# Surrogate-model predictions for materials that may not exist (not calculations)

At the ML-r²SCAN level, Li5BN4 in P4/mmm (remark: without LO-TO splitting) shows a maximum zone-center phonon frequency (no LO-TO splitting) of 1944 cm⁻¹. At the ML-r²SCANh level, ZnBe4(CN2)5 in I-4 (remark: without LO-TO splitting) shows a maximum zone-center phonon frequency (no LO-TO splitting) of 2178 cm⁻¹. According to ML-r²SCAN, BaPbB₂O₆ in R3̄, no. 148 (remark: without LO-TO splitting) has a maximum zone-center phonon frequency (no LO-TO splitting) of 1228 cm⁻¹. According to ML-r²SCAN+rVV10, SrSnF4 in Cm (remark: without LO-TO splitting) has a maximum zone-center phonon frequency (no LO-TO splitting) of 423 cm⁻¹.